Rough figures, taken from calculations and perturbed at random.

At the approximate DFT-HSE06 level, the interfacial segregation energy relative to bulk InP for Ga- or In-site Ge at the In0.5Ga0.5As-on-InP(001) interface (areal density 1.43 × 10¹⁴ cm⁻²) is -0.15 eV.
According to approximate DFT-r2SCAN, the interfacial segregation energy relative to bulk In0.5Ga0.5As for Te substituting for As at the In0.5Al0.5As/In0.5Ga0.5As(001) heterointerface (areal density 0.72 × 10¹⁴ cm⁻²) equals about 0.0 eV.
The approximate DFT-r2SCAN prediction for the interfacial segregation energy relative to bulk In0.5Ga0.5P of As- or P-site Bi at the In0.5Ga0.5P-on-GaAs(001) interface (areal density 1.56 × 10¹⁴ cm⁻²) is -0.13 eV.
Approximate DFT-HSE06 puts the interfacial segregation energy relative to bulk In0.25Ga0.75As for Ga- or In-site Si at the In0.25Ga0.75As-on-GaAs(001) interface (areal density 1.56 × 10¹⁴ cm⁻²) at 0.01 eV.
The segregation energy from bulk Ge for interstitial Cu at the Ge/Si0.25Ge0.75(001) interface (areal density 1.59 × 10¹⁴ cm⁻²) (remark: another sort of site lies lower; the alloy is an ordered stand-in), according to approximate DFT-r2SCAN, is about -0.2 eV.
